Machine-learning estimates, not calculations

Fm-3m Rb2PbCl6(110) on Cmcm SnSe(111) / ML-predicted r²SCAN+rVV10 / work of separation 0.37 J/m²
Ti2AlN(0001) [P63/mmc] covered by Hf3Si2(111) [P4/mbm] / ML-predicted r²SCAN+rVV10 / work of separation 4.33 J/m²
LaAlO3(0001) [R-3c] covered by MgI2(0001) [P-3m1] / ML-predicted r²SCAN+rVV10 / work of separation 0.27 J/m²
SnS2(0001) [P-3m1] covered by K(100) [Im-3m] / ML-predicted r²SCAN+rVV10 (remark: this method failed a lab check: work of separation) / work of separation 0.96 J/m²
P42/mnm RuO2(100) on Pm-3m AuZn(110) / ML-predicted r²SCAN+rVV10 / work of separation 1.95 J/m²
PdF4(010) [Fdd2] covered by TiTc(100) [Pm-3m] / ML-predicted r²SCAN+rVV10 (remark: this method failed a lab check: work of separation) / work of separation 7.13 J/m²
I-42d CuInSe2(101) on F-43m TiNiSn(110) / ML-predicted r²SCAN+rVV10 / work of separation 1.9 J/m²
P4/mmm NbIr(110) on P6/mmm NdGa2(10-12) / ML-predicted r²SCAN+rVV10 / work of separation 3.34 J/m²
MoS2(0001) [R3m] covered by CaMg2As2(0001) [P-3m1] / ML-predicted r²SCAN+rVV10 / work of separation 0.5 J/m²
Pm-3m TbHg(111) on P-31c Ti3O(0001) / ML-predicted r²SCAN+rVV10 / work of separation 3.19 J/m²
WO3(001) [P4/nmm] covered by MoSi2(110) [I4/mmm] / ML-predicted r²SCAN+rVV10 (remark: this method failed a lab check: work of separation) / work of separation 1.26 J/m²
Cu(110) [Fm-3m] covered by MgPd(100) [Pm-3m] / ML-predicted r²SCAN+rVV10 / work of separation 3.01 J/m²
Pmmn Ag3Sn(100) on Cmcm BaZnOS(110) / ML-predicted r²SCAN+rVV10 (remark: this method failed a lab check: work of separation) / work of separation 0.92 J/m²
SrZn2As2(0001) [P-3m1] covered by Rh(111) [Fm-3m] / ML-predicted r²SCAN+rVV10 (remark: this method failed a lab check: work of separation) / work of separation 2.45 J/m²
LaCu2(0001) [P6/mmm] covered by CoSi(100) [P213] / ML-predicted r²SCAN+rVV10 / work of separation 2.93 J/m²
CuGaTe2(110) [I-42d] covered by FeCo(110) [Pm-3m] / ML-predicted r²SCAN+rVV10 (remark: this method failed a lab check: work of separation) / work of separation 1.86 J/m²
Fe(110) on top of Sr-terminated SrSnO3(010) / ML-predicted r²SCAN+rVV10 (remark: this method failed a lab check: a work of adhesion's change between two substrates) / work of separation 1.34 J/m²
NdMg2(111) [Fd-3m] covered by Ti2O3(0001) [R-3c] / ML-predicted r²SCAN+rVV10 / work of separation 2.17 J/m²
FeAl6(001) [Cmcm] covered by Pt(100) [Fm-3m] / ML-predicted r²SCAN+rVV10 / work of separation 5.67 J/m²
SiO2(101) [I-42d] covered by Al5C3N(0001) [P63/mmc] / ML-predicted r²SCAN+rVV10 / work of separation 1.49 J/m²
TiN(001) on top of RuB2(210) / ML-predicted r²SCAN+rVV10 (remark: this method has passed no lab check, and failed one on pairs that react) / work of separation 1.85 J/m²
Al(001) on top of TiSi(001) / ML-predicted r²SCAN+rVV10 (remark: this method has passed no lab check, and failed one on pairs that react) / work of separation 2.21 J/m²
SrMg(100) [Pm-3m] covered by Au(111) [Fm-3m] / ML-predicted r²SCAN+rVV10 / work of separation 2.65 J/m²
CdS(110) [F-43m] covered by Be(10-11) [P63/mmc] / ML-predicted r²SCAN+rVV10 (remark: this method failed a lab check: work of separation) / work of separation 1.32 J/m²
P4/nmm InBi(001) on Pm-3m Pd3Sn(100) / ML-predicted r²SCAN+rVV10 / work of separation 2.44 J/m²
Fm-3m MgS(100) on Amm2 BaTiO3(100) / ML-predicted r²SCAN+rVV10 / work of separation 0.64 J/m²
Cu3Al(001) [Pmmn] covered by Mg(0001) [P63/mmc] / ML-predicted r²SCAN+rVV10 / work of separation 2.11 J/m²
AlB2(10-11) [P6/mmm] covered by Lu(0001) [P63/mmc] / ML-predicted r²SCAN+rVV10 / work of separation 3.32 J/m²
GeO2(100) [P42/mnm] covered by RbDyO2(0001) [R-3m] / ML-predicted r²SCAN+rVV10 / work of separation 0.5 J/m²
AlAs(110) [F-43m] covered by SrIn2O4(100) [Pnma] / ML-predicted r²SCAN+rVV10 / work of separation 1.75 J/m²
TiSi2(010) [Fddd] covered by ZrRu(100) [Pm-3m] / ML-predicted r²SCAN+rVV10 / work of separation 4.46 J/m²
TcP3(100) [Pnma] covered by NiMnSb(110) [F-43m] / ML-predicted r²SCAN+rVV10 (remark: this method failed a lab check: work of separation) / work of separation 2.04 J/m²